Approximate values from a learned model (not calculations)

With ML-r2SCAN, we obtain for Mg₂Cu₈Sn intermetallic (C2/m) an interband ε2 (3 eV) of 10.